Surrogate-model predictions

We ran ML-estimated r2SCAN on I migration by the interstitial mechanism in SiC (P63mc) (4H, charge -1) and found that its migration enthalpy is 1.31 eV.
When Be_int with charge +2 in GeO2 (rutile) is calculated with estimated r2SCAN, the kinetic barrier to long-range diffusion is 0.73 eV.
When interstitial Ti in the +1 charge state in BeO (P63mc) (wurtzite) is calculated with estimated r2SCAN, the hopping barrier for long-range diffusion is 1.65 eV.
When diffusing Ge interstitials in charge state 0 in BAs (F-43m) (zinc-blende) is calculated with ML-predicted HSE06, the migration barrier is 1.52 eV.